Machine-learning estimates, not calculations

hafnium oxide (HfO2) (#29), vacancy–W defect pair (V_O–W_Hf) | ML-HSE06 hybrid DFT | binding energy (positive if they attract) (W_Hf(0) + v_O(+2) → W_Hf–v_O(+2)): 0.45 eV
4H-SiC (P63mc), Sn on Si's site next to vanadium (V, which isn't a vacancy) on Si's site | estimated HSE06 hybrid DFT | binding energy (positive if they attract) (Sn_Si(0) + vanadium_Si(-1) → Sn_Si–vanadium_Si(-1)): 0.02 eV